ML-DFT-r2SCAN gives the palladium–iridium anti-site defect pair in Mg4IrPd2 (R-3m) (charge: 0) an antisite pair formation energy (nearby sites) of -0.03 eV.
ML-DFT-r2SCAN predicts that Ru and Zr on each other's sites in ZrRu3C (Pm-3m) (charge: 0) has an antisite pair formation energy (nearby sites) of 5.07 eV.